Hᵢ in TeO(P₂O₇) (C2/m, monoclinic) was studied in ML-r2SCAN+rVV10 with HSE06 band edges (remark: further charges may be stable), where its (0/1+) level relative to the valence band maximum equals 2.49 eV.